HoHf2Zn3Ge3 (I4/mmm) by ML-DFT (r2SCAN) => shear modulus 64 GPa
tetragonal As2PdRu2 (I4/mmm, No. 139), pair of As_Ru and Ru_As antisite defects, charge: 0 by ML-DFT (r2SCAN) => energy to exchange two nearby atoms 3.40 eV
AgBiW2O8 (I-4) by ML-DFT (r2SCAN) => predicted band gap 2.76 eV
tetragonal ordered Si0.75Sn0.25O2 (P42/nmc, No. 137) by ML-DFT (r2SCAN) => static dielectric constant 8.8
Fm-3m Fe3Al(111) on R-3m RbTbSe2(10-14) by ML-r2SCAN+rVV10 (remark: this method failed a lab check) => work of separation 1.25 J/m²
KTaO3/NaTaO3 on K0.5Na0.5Ta0.25Nb0.75O3(001) by an ML model of a dielectric-dependent hybrid with spin–orbit coupling (remark: this method failed a lab check) => electron barrier from the first layer into the second 0.39 eV
monoclinic AlBBiO5 (P21/c, No. 14), (100) face by ML-DFT (r2SCAN) => ionization potential 6.44 eV
Fe5Pd6Rh9 (I4/mmm) by ML-DFT (r2SCAN) => bulk modulus 210 GPa